ML-r²SCAN predicts that the AgZn/6H-SiC(000-1) interface has an interface energy E<sub>int</sub> of 1.8 J m-2. ML-r²SCAN gives the La<sub>5</sub>Si<sub>3</sub>/diamond(110) interface an interface energy E<sub>int</sub> of 3.6 J m-2. ML-r²SCAN gives the YGa<sub>6</sub>/GaP(110) interface an interface energy E<sub>int</sub> of 0.4 J m-2. ML-r²SCAN gives PdGa on CdSe(10-10) an interface energy E<sub>int</sub> of 0.9 J m-2. ML-r²SCAN predicts that VB on Si(111), with segregated As has an interface energy E<sub>int</sub> of 1.8 J m-2. ML-r²SCAN predicts that the ScNi<sub>2</sub>/Cd<sub>2</sub>SeTe(110) interface has an interface energy E<sub>int</sub> of 0.2 J m-2. ML-r²SCAN gives the Nb<sub>3</sub>Sb/β-Ga<sub>2</sub>O<sub>3</sub>(001) interface an interface energy E<sub>int</sub> of -0.2 J m-2. ML-r²SCAN predicts that the ZrC/3C-SiC(110) interface has an interface energy E<sub>int</sub> of 2.7 J m-2.